## Cs$_3$IrO(CO$_3$)(O$_2$)$_2$ (Cm)
ML-r²SCAN results
piezoelectric coefficient d$_{33}$ maximized over crystal orientation: 8.6 pC/N

## MgCdS$_2$ (P2$_1$2$_1$2)
ML-r²SCAN results
piezoelectric coefficient d$_{33}$ maximized over crystal orientation: 6.4 pC/N

## Al$_3$Co$_2$Ag$_5$Ge$_5$S$_{20}$ (I-4m2)
ML-r²SCAN results
piezoelectric coefficient d$_{33}$ maximized over crystal orientation: 3.7 pC/N

## magnesium hydroxybromide (P6$_3$mc)
ML-r2SCAN+rVV10 and r2SCAN results
piezoelectric coefficient d$_{33}$ maximized over crystal orientation: 14.7 pC/N

## MgRuSiO$_5$ (Cc)
ML-r²SCAN results
piezoelectric coefficient d$_{33}$ maximized over crystal orientation: 9.6 pC/N

## Ga$_5$As$_3$S$_3$ (Pmm2)
ML-r²SCAN results
piezoelectric coefficient d$_{33}$ maximized over crystal orientation: 3.3 pC/N

## ZnCdO$_2$ (I-42d)
ML-r2SCAN+rVV10 and r2SCAN results
piezoelectric coefficient d$_{33}$ maximized over crystal orientation: 14.2 pC/N

## ZnGaAlTeSe3 (P1)
ML-r2SCAN+rVV10 and r2SCAN results
piezoelectric coefficient d$_{33}$ maximized over crystal orientation: 1.7 pC/N

## ZnCdS$_2$ (P3m1)
ML-r2SCAN+rVV10 and r2SCAN results
piezoelectric coefficient d$_{33}$ maximized over crystal orientation: 6.5 pC/N

## KCaAlP$_2$Se$_7$ (C2)
ML-r2SCAN+rVV10 and r2SCAN results
piezoelectric coefficient d$_{33}$ maximized over crystal orientation: 7.4 pC/N

## Ti$_7$Co$_3$GeO$_{18}$ (I4mm)
ML-r2SCAN+U and HSE06 results
piezoelectric coefficient d$_{33}$ maximized over crystal orientation: 2.0 pC/N

## Mg$_4$Se$_3$S (R3m)
ML-r²SCAN results
piezoelectric coefficient d$_{33}$ maximized over crystal orientation: 6.1 pC/N